Approximate values from a learned model

When SrCa2Nb6N12 [Pnma, no. 62] is calculated with ML-r2SCANh, the static dielectric constant is 67. When Ni2As [I-43d] is calculated with ML-PBEsol, the resistivity at 300 K is 45.6 μΩ cm. When Th2Fe7 [R-3, no. 148] is calculated with ML-r²SCAN, the plasma frequency is 2.53 eV. We ran ML-r2SCAN+rVV10 with HSE06 band edges on Ag2F(10-10) [P-3m1] deposited on SiC(100) [F-43m] (remark: this method failed a lab check) and found that its electron barrier is 1.19 eV. We ran an ML model of a dielectric-dependent hybrid+SOC on the β-Al0.25In0.5Ga1.25O3–β-Ga1.75Al0.25O3 heterointerface (substrate: β-Al1.25In0.5Ga0.25O3(010)) (remark: this method failed a lab check) and found that its hole barrier from the first layer into the second is 0.10 eV. When TmMo2SbO9 [C2/c, no. 15] is calculated with ML-r²SCAN, the formation energy is -2.40 eV/atom. When Fr2SiTe3 [Cmc21, no. 36] is calculated with ML-r²SCAN, the electronic permittivity by r2SCAN is 4.75. We ran ML-r²SCAN on Sc10MnFeIr8 [P63/mcm, no. 193] and found that its plasma frequency is 2.93 eV. When an isolated Cr solute atom in ruthenium [P63/mmc, no. 194] is calculated with ML-r²SCAN, the heat of solution from its element is 0.19 eV. When Ti5Si4(001) [P41212] deposited on HoAuSn(100) [F-43m] is calculated with ML-r2SCAN+rVV10 with HSE06 band edges (remark: this method failed a lab check; 4f levels left out), the electron barrier is 0.22 eV. When MnPt12Cu3 [P-3m1, no. 164] is calculated with ML-r²SCAN, the formation energy is -0.20 eV/atom. We ran ML-HSE06+SOC on the InAs–Cd0.375Mg0.625Se0.8125Te0.1875 heterointerface (substrate: GaSb(001)) (remark: this method failed a lab check) and found that its electron barrier from the first layer into the second is 0.98 eV. We ran ML-RPBE on CaFAu5(110) [I-4m2, no. 119] and found that its adsorption energy of C by RPBE is 4.07 eV. We ran ML-r2SCAN+rVV10 on the La_Bi–Bi_La double antisite in LaBi2 [Cmce, no. 64] (charge: 0) and found that its energy to exchange two nearby atoms is 2.15 eV. When the NaCl(100) [Fm-3m]/CuInS2(101) [I-42d] heterointerface is calculated with ML-r2SCAN+rVV10 with HSE06 band edges, the valence offset (film less substrate) is -2.61 eV. When rutile-structured MgF2(101) covered by Cd(0001) is calculated with ML-r2SCAN+rVV10 with HSE06 band edges, the electron barrier is 2.63 eV.